ML-r2SCAN shifted to the HSE06 gap predicts that Rb4SiNp3O12 in C2/c has a direct absorption onset at α = 10 μm⁻¹ of 3.79 eV.